Task: estimate the ML-r2SCAN+rVV10 result for a film of Au(100) on Ta2O5(110) (remark: this method failed a lab check).
Answer: work of separation per unit area 0.82 J m⁻²

Q: What does ML-HSE06+SOC give for the SiGe (87.5% Ge)/In0.4375Al0.5625As0.375P0.625 interface, (110) orientation, at the in-plane lattice constant of Cd0.375Mg0.625Se (remark: this method failed a lab check)?
A: The valence band step from In0.4375Al0.5625As0.375P0.625 to Si0.125Ge0.875 is 1.05 eV.

Q: What does ML-r2SCAN+rVV10 with HSE06 band edges give for W(110) in contact with CaO(001) (rock salt structure)?
A: The Schottky barrier to the conduction band is 2.02 eV.

Task: estimate the ML model of a dielectric-dependent hybrid+SOC result for the LaAlO3/NaTaO3 interface, (001) orientation, at the in-plane lattice constant of Sr0.5Pb0.5Zr0.25Ti0.75O3 (remark: this method failed a lab check).
Answer: valence band step from NaTaO3 to LaAlO3 0.24 eV

Task: estimate the ML-r²SCAN result for PdSc2BaO5 in P4/mbm, tetragonal (remark: without LO-TO splitting).
Answer: highest Γ-point phonon frequency 725 cm^-1

Q: What does ML-r²SCAN give for CuS on diamond(111)?
A: The interfacial energy per unit area (γ_int) is 3.47 J m⁻².

Q: What does ML-r²SCAN give for Sr2GdC2O6F3 in Cm, monoclinic?
A: The effective mass of holes is 8.4 m_e.

Task: estimate the ML-r²SCAN result for a (010)-oriented surface of lanthanum(III) oxide (La2O3) in Pbcn, orthorhombic.
Answer: valence band maximum below the vacuum level 4.23 eV

Task: estimate the ML-r2SCAN+rVV10 result for bilayer BiSe2 (remark: this method failed a lab check).
Answer: separation energy per unit area 0.338 J m⁻²

Q: What does ML-HSE06 give for the (100) surface of Nd2SiO5 in C2/c (from the bulk band edges) (remark: 4f levels left out)?
A: The valence band maximum below the vacuum level is 6.46 eV.

Task: estimate the ML-r2SCAN+rVV10 result for amorphous Co73Al17Ti10 oxide (remark: a learned potential made the glass).
Answer: gravimetric density 4.94 g cm⁻³

Q: What does ML-r²SCAN give for the 4H-SiC(0001)–ZrC interface?
A: The interfacial energy per unit area (γ_int) is 1.90 J m⁻².

Q: What does ML-r²SCAN give for MoGa4CrO12 in P2, monoclinic?
A: The electronic contribution to the dielectric constant from r2SCAN is 5.27.

Q: What does ML-HSE06 give for Zn3Cd4MgS8 in P-4, tetragonal?
A: The estimated energy gap is 2.76 eV.

Q: What does ML-r²SCAN give for La7Sc16Si47Sn2Ru3 in I4/mmm?
A: The formation energy from the elements is -0.60 eV/atom.

Q: What does ML-r²SCAN give for InFeMn2B in Cccm, orthorhombic?
A: The formation energy from the elements is -0.09 eV/atom.